Estimates, from a fitted model

# ML-estimated melting point [K]
Ta5Ge3: 2445
Sr11Tm6Pt: 1050
K3BiSeI4: 833
Rb3CeBr6: 942
CsOHfN: 1675
Cs0.57Na0.43As0.95: 884
FeSb: 1295
Ag0.6Fe1.023Sb0.4: 1126
SbAu (Pm-3m): 738
IrPb3O8 (P-1): 1198
AgInF4: 910
La3Pb2: 1664
Ge3Se4: 767
Te0.79Rb1.21: 994
PrLuBH9: 1097
AlFeRh2: 1774